ML-r²SCAN predicts that trigonal lanthanum borate (P3m1) has a density of states effective mass of holes of 2.5 mₑ. ML-r²SCAN gives monoclinic Na₂Y₂La₂TeO₁₀ (P2₁/c) a density of states effective mass of holes of 9 mₑ. ML-r2SCAN+U+rVV10 predicts that orthorhombic MnV₅Br₉Cl₃ (Aea2) has a density of states effective mass of holes of 13 mₑ. ML-r²SCAN predicts that triclinic Na₆MgCd₃As₃H₅ (P-1) has a density of states effective mass of holes of 2.2 mₑ. ML-r2SCAN+U predicts that NaZnVF6 (C2/m) has a density of states effective mass of holes of 21 mₑ. ML-r2SCAN+U predicts that tetragonal Mg₂MnO₄ (P4₁22) has a density of states effective mass of holes of 9 mₑ. ML-r2SCAN+rVV10 gives orthorhombic GeSe₃ (C222₁) a density of states effective mass of holes of 2.2 mₑ. ML-r²SCAN predicts that triclinic NiTaO₃F (P-1) has a density of states effective mass of holes of 11 mₑ.